Rough figures, taken from calculations and perturbed at random

approximate HSE06 gives phosphorus incorporated on the silicon sublattice (PSi) in zircon-type ZrSiO<sub>4</sub> (remark: some electrons of P_Si(-3) may be the host's own) a transition level above valence band (-1/-3) of 6.12 eV.
approximate HSE06 predicts that the complex formed by zinc incorporated on the copper sublattice and chlorine incorporated on the oxygen sublattice (ZnCu–ClO) in cuprous oxide (Pn-3m) (remark: the host may rearrange around Cl_O–Zn_Cu(-1); the host may rearrange around Cl_O–Zn_Cu(-2)) has a transition level above valence band (-1/-2) of 2.01 eV.